Task: estimate the ML-r²SCAN+rVV10 with HSE06 band edges result for the hexagonal BN (0001)/hexagonal LaBr3 (11-20) interface.
Answer: valence offset (film less substrate) 1.26 eV

Task: estimate the ML-r²SCAN+rVV10 result for AuI in bilayer form (remark: this method failed a lab check).
Answer: work of separation 0.262 J/m²

Q: What does ML-r²SCAN+rVV10 give for 1L MoS2 contacted by Cu (100)?
A: The unrelaxed work of separation is 1.12 J/m².

Q: What does ML-r2SCAN meta-GGA give for TlSc2PS2 (P-3m1, #164)?
A: The electronic permittivity is 9.6.

Q: What does ML-r²SCAN+rVV10 give for melt-quenched amorphous Te-La-O (cation ratio Te:La = 59:41) (remark: a learned potential made the glass)?
A: The Young's modulus is 46.8 GPa.

Task: estimate the ML-r2SCAN meta-GGA result for melt-quenched amorphous In-Ge-Zn-Si-O (cation ratio In:Ge:Zn:Si = 53:24:14:9) (remark: a learned potential made the glass).
Answer: static dielectric constant 12.7

Q: What does ML-r2SCAN meta-GGA give for the interface between ZrIr3 and O-terminated diamond (001)?
A: The interface energy is -2.16 J/m².

Q: What does an ML model of a dielectric-dependent hybrid with spin–orbit coupling give for an AgSbO3/Sr0.5Pb0.5TiO3 heterostructure on a (001) BaSn0.5Ti0.5O3 substrate (remark: this method failed a lab check)?
A: The electron barrier from the first layer into the second is 1.96 eV.

Task: estimate the ML-r²SCAN+rVV10 result for the (010) surface of Ho(TeO3)I (Pnma, #62) (remark: 4f levels left out).
Answer: ionization potential 6.73 eV

Q: What does ML-r2SCAN meta-GGA give for NbGa5GeTeC4 (P4/nmm, #129) (remark: without LO-TO splitting)?
A: The highest zone-center phonon frequency is 782 cm⁻¹.

Q: What does ML-r²SCAN+rVV10 with HSE06 band edges give for P4/nmm Ta2Se(001) on F-43m SiGe(110) (remark: this method failed a lab check)?
A: The electron barrier is 0.61 eV.

Task: estimate the ML-r2SCAN meta-GGA result for Dy3Zr6Al16Ge3Pd13 (P2/m).
Answer: resistivity at 300 K 44.8 μΩ cm

Q: What does ML-r²SCAN with HSE06 band edges give for H at an interstitial site (H_i) in CdZn2S3 (Cc, #9) (at the allowed chemical potentials that minimize its formation energy) (remark: further charges may be stable)?
A: The formation energy with Fermi level in mid gap is 1.67 eV.

Q: What does ML-HSE06 hybrid DFT give for the (11-1) surface of In11Sb3O24 (P1) (from the bulk band edges)?
A: The ionization potential is 7.93 eV.

Task: estimate the ML-r²SCAN+rVV10 result for ZrMn2AlCr2N4 (P-3m1).
Answer: predicted band gap 0.00 eV

Task: estimate the ML model of the study of a defect (r²SCAN, against HSE06's band edges, with one trapped carrier's self-interaction removed) result for substitutional N on the O site (NO) in Na2TlPO4 (I-42m, #121) (remark: further charges may be stable).
Answer: defect's formation energy in mid-gap, under the growth that favours it 2.59 eV

Task: estimate the ML-r²SCAN+rVV10 result for the TaN-terminated tungsten carbide-type TaN (10−11)–Nb (110) interface (remark: this method failed a lab check).
Answer: work of separation 4.02 J/m²

Q: What does ML-r2SCAN meta-GGA give for EuNb2O2F5 (Pnn2)?
A: The mean electron effective mass is 5.4 electron masses.

Q: What does ML-HSE06 with spin–orbit coupling give for an In0.25Al0.3125Ga0.4375As/GaPSb (Sb content 37.5%) heterostructure on a (110) Ge substrate (remark: this method failed a lab check)?
A: The hole barrier from the first layer into the second is -0.30 eV.

Task: estimate the ML-r2SCAN meta-GGA result for YNi2Ga2 (P4/nmm).
Answer: formation energy -0.60 eV per atom

Q: What does ML-r2SCAN meta-GGA give for paired B-on-Ni and Ni-on-B antisites in PrNi12B6 (Cmc21, #36) (charge: 0)?
A: The energy to exchange two nearby atoms is 2.08 eV.

Task: estimate the ML-r2SCAN meta-GGA result for the (010) surface of Mn3Fe9Si4 (Amm2, #38).
Answer: surface energy 1.97 J/m²

Q: What does ML-r²SCAN+rVV10 give for NaK2TlRe4Te10 (R3, #146) (temperature: 300)?
A: The mean lattice thermal conductivity with one isotope of each element at 300 K by the Boltzmann equation in r2SCAN is 0.264 W/(m K).

Q: What does ML-r²SCAN with HSE06 band edges give for substitutional N on the O site (NO) in monocalcium silicate (P21/c, #14) (remark: further charges may be stable)?
A: The transition level above valence band (+1/0) is 1.27 eV.

Q: What does ML-r²SCAN with HSE06 band edges give for the interface between TiPt8 and Si (110), with C segregated at the interface (remark: this method failed a lab check)?
A: The electron barrier is 0.73 eV.

Task: estimate the ML-r2SCAN meta-GGA result for the (100) surface of BaAc2O4 (I-42d, #122).
Answer: surface energy 0.83 J/m²

Q: What does ML-r2SCAN meta-GGA give for Ca2Cu3ZnAs4 (P-4m2, #115)?
A: The bulk modulus is 81 GPa.

Task: estimate the ML-HSE06 with spin–orbit coupling result for an InGaSb (In content 12.5%)/GaP heterostructure on a (001) GaSb substrate (remark: this method failed a lab check).
Answer: hole barrier from the first layer into the second 0.46 eV

Task: estimate the ML model of a learned potential result for melt-quenched amorphous Te-Si-As (33 at.% Si and 21 at.% As, balance Te).
Answer: density 4.30 g/cm³

Task: estimate the ML-r²SCAN on a learned potential's paths result for migration of the O vacancy in Li2AcPO (Cmcm, #63) (ion charge: -2, path: the easiest).
Answer: migration barrier 2.06 eV

Q: What does ML-r2SCAN meta-GGA give for La8YGa2Bi2C3 (Cmcm, #63)?
A: The predicted band gap is 0.00 eV.

Task: estimate the ML-r2SCAN meta-GGA result for Mn2Si2Ni6Mo2Ir3 (Pm).
Answer: predicted band gap 0.00 eV